At the ML-r²SCAN+U level, the tetragonal TcO2(110) surface (P4_2/mnm) shows a specific surface energy of 1.43 J m-2. At the ML-DFT-r2SCAN level, triclinic Sm2W2C3 (P1) shows a heat of formation of -0.36 eV per atom.